Estimates, from a fitted model

Columns: ML-estimated Youngs modulus [GPa]; ML-estimated θ_D [K]
ONiSb = 156 335
La0.3Yb2.7NbSe7 = 75 212
BaRh2S2C = 85 272
Ta0.66V0.34C (#225) = 501 649
Zr2AsPd = 170 290
Ca2TaN3 = 139 392
Mn5MoC6 = 365 723
Ni0.6Ti0.4 = 124 335
ON3 = 11.9 206
Ti0.8407Ca0.0443Cr0.112O0.0018 = 109 363
NaSb2IO4 = 49.2 228
ErCoGe2 = 121 293
Mg2GeSn2O8 = 173 500
Hf0.22Nb0.78B2 (#191) = 542 797
Ta0.89V0.11C = 516 599
BaLi2Sr2Ge2 (#166) = 46.2 239
CeGdSe2O = 91 240
Ti0.39Ta0.58V0.0282O0.0018C (Fm-3m) = 522 666
Yb2Lu2Si3 (#12) = 120 256
ZnSn(BO3)2 = 199 564
Ca2NiTeO6 = 172 489
Nb0.96F0.04C0.94 = 454 768
Sr8Si32.1Ru13.9 = 182 438
Yb2Gd2Lu2Si6O21 = 180 470
Ta2B3Ir3W10 = 392 347
TaMn2SbO8 = 217 496
Ta2.87Ti5.13O0.02 = 76 196
Pr2MgSi2 = 120 350
Li2Se5Sb9Rh = 54 219
BHf4N4Ti = 418 510
RbYbF4 = 66 278
Fe3.93Ge0.07N0.95 = 107 292